Output of a DFT surrogate for real and hypothetical materials:

ML-r2SCAN meta-GGA predicts that tetragonal HfSi2Cu (I-4m2, No. 119) has a Poisson coefficient of 0.232.

ML-r2SCAN meta-GGA gives tetragonal Mg-Pd-Cu compound Mg4PdCu3 (P4/mmm, No. 123) a C11 of 117 GPa.

ML-r2SCAN+rVV10 predicts that rhombohedral silver sodium gallium chloride AgNaGa2Cl8 (R-3, No. 148) has a valence band DOS mass of 16.4 m0.

ML-r2SCAN meta-GGA gives HfTiCr4Ag4O12 (P-6m2) a maximum phonon gap width Δω_max of 0 1/cm.